| compound | theory | Gibbs energy of GB segregation [eV] |
|---|---|---|
| magnesium in copper at 600 K | ML-DFT-r2SCAN | -0.5 |
| barium in platinum at 550 K | ML-DFT-r2SCAN | -2.0 |
| selenium in iridium at 700 K | ML-DFT-r2SCAN | -1.4 |
| Tl in Ag at 800 K | ML-DFT-r2SCAN | -0.2 |
| magnesium in nickel at 850 K | ML-DFT-r2SCAN | -0.5 |
| hydrogen in silver at 700 K | ML-DFT-r2SCAN | 0.0 |
| sodium in aluminum at 800 K | ML-DFT-r2SCAN | -0.8 |
| germanium in tungsten at 550 K | ML-DFT-r2SCAN | -1.5 |
| Mn impurity in HCP Co at T = 700 K | ML-DFT-r2SCAN | -0.2 |
| arsenic in copper at 700 K | ML-DFT-r2SCAN | -0.6 |
| carbon in aluminum at 800 K | ML-DFT-r2SCAN | -0.5 |
| Tl in Ta at 800 K | ML-DFT-r2SCAN | -0.5 |